Estimates, from a fitted model

# ML-estimated formation enthalpy [eV/atom]; ML-estimated bulk modulus [GPa]; ML-estimated atomic volume [Å³]
Li<sub>2</sub>Fe<sub>3</sub>S<sub>4</sub>, -0.88 47.0 16.70
Dy<sub>3</sub>YO<sub>6</sub>, -3.90 149 14.98
P3C, 0.17 32.7 17.68
Ni<sub>7</sub>PtSn<sub>8</sub>, -0.33 124 17.20
Ca<sub>5</sub>P<sub>3</sub>H, -1.19 52 22.2
CuF, -1.20 62 13.38
Na<sub>2</sub>CS<sub>3</sub>, -0.72 19.4 21.5
CuTi<sub>2</sub>O<sub>5</sub>, -2.68 145 10.75
SbSe, -0.23 39.8 27.4
hexagonal La<sub>5</sub>Mn<sub>3</sub> [P6<sub>3</sub>/mcm, #193], -0.05 35.7 28.5
LaNdSSeO, -2.99 79 22.7
Sm<sub>0.4</sub>Ho<sub>0.6</sub>CoO<sub>2.982</sub>, -2.63 192 10.49
La3Ge, -0.56 41.8 30.9
YBr<sub>2</sub>, -1.93 21.6 30.3
Zr<sub>5</sub>Ga<sub>13</sub>, -0.57 101 17.49
BaLi2O2, -2.39 71 13.86